All values below are estimates from a machine-learned model of what the named method would give, not calculations or measurements. Some random noise has been added.

For a system consisting of an extra iron atom between lattice sites at an interface site in the Tl/Si (100) stack (remark: an idealized interface), the estimated r²SCAN dopant segregation energy (best interface site relative to the semiconductor interior, negative if the interface is preferred) is -0.86 eV.
The interfacial dopant segregation energy for a single ruthenium interstitial at the interface between PdGe and Ge (100) (remark: an idealized interface), according to estimated r²SCAN, is -2.1 eV.
Modelling the YGa6 (relaxed from COD 1523759)/SiGe (100) interface with one carbon atom in an interstitial position (remark: an idealized interface) with estimated r²SCAN, one finds that the solute segregation energy (energy with the dopant at its preferred interface site less that with it in the semiconductor) is -1.8 eV.
Within the estimated r²SCAN approximation, the segregation energy (negative when the best interface site is more stable than a site inside the semiconductor) for VH2 on Si (100) with chlorine at an interstitial site at the interface (remark: an idealized interface) takes the value -4.4 eV.
For one zirconium atom in an interstitial position at the interface that Si (100) forms with Y2C (relaxed from COD 1531888) (remark: an idealized interface), estimated r²SCAN gives the segregation energy (best interface site versus semiconductor bulk, negative values favour pile-up) as about -1.2 eV.
When a single selenium atom replacing Si at the plane of contact between Ca and SiGe (100) (remark: an idealized interface) is treated with estimated r²SCAN, the interface segregation energy (lowest-energy interface site minus semiconductor bulk site) is -3.10 eV.
The table lists the estimated r²SCAN best-site segregation energy (interface minus semiconductor interior) for interstitial silver in the interfacial region of NbAl3/Si (100) (remark: an idealized interface) as -1.1 eV.
Applied to zinc at an interstitial site at the interface that SiGe (110) forms with VGe2 (remark: an idealized interface), estimated r²SCAN gives the interfacial segregation energy as -2.1 eV.
Result for a single manganese interstitial at the buried interface of Au-covered Si (111) (remark: an idealized interface), estimated r²SCAN level, dopant segregation energy (best interface site relative to the semiconductor interior, negative if the interface is preferred): about -1.22 eV.
For interstitial chromium at the Gd (hcp)/SiGe (100) interface (remark: an idealized interface), we find the estimated r²SCAN solute segregation energy (energy with the dopant at its preferred interface site less that with it in the semiconductor) to be about -3.7 eV.
The estimated r²SCAN functional places the segregation energy per dopant atom for one manganese atom in an interstitial position at the interface of PdSi on Si (110) (remark: an idealized interface) at -1.5 eV.
System: the Mg (hcp)/Ge (100) heterointerface hosting boron substituting for Ge (remark: an idealized interface); functional: estimated r²SCAN; interface segregation energy (lowest-energy interface site minus semiconductor bulk site): -0.3 eV.
For the interface segregation energy (lowest-energy interface site minus semiconductor bulk site) for a substitutional carbon atom placed at the Zr5Ge3-on-Ge (110) interface (remark: an idealized interface), the estimated r²SCAN value is -2.11 eV.
The solute segregation energy (energy with the dopant at its preferred interface site less that with it in the semiconductor) that estimated r²SCAN assigns to the fluorine interstitial placed at the CaGe (CrB type)-on-Si (110) interface (remark: an idealized interface) is -3.6 eV.
Density functional theory with estimated r²SCAN puts the solute segregation energy (energy with the dopant at its preferred interface site less that with it in the semiconductor) for interstitial ruthenium at the Ge (100) face beneath a layer of Yb3Si5 (AlB2 type with ordered vacancies) (remark: an idealized interface) at -3.25 eV.
With estimated r²SCAN, the segregation energy (best interface site versus semiconductor bulk, negative values favour pile-up) for a substitutional arsenic atom at the buried interface of LaRh3 (relaxed from COD 1539391)-covered Ge (100) (remark: an idealized interface) is -1.20 eV.
Next is a single antimony atom replacing Si at the Cd/Si (100) interface (remark: an idealized interface), where estimated r²SCAN puts the minimum segregation energy (interface minus semiconductor interior, at the most favourable site) at -1.1 eV.
